Estimated by a model fitted to DFT

- monoclinic HfO₂ (P2₁/c), In_{Hf}-Li_{Hf} complex: estimated HSE06 E_b (neutral defects, energy cost of separating the pair) 1.01 eV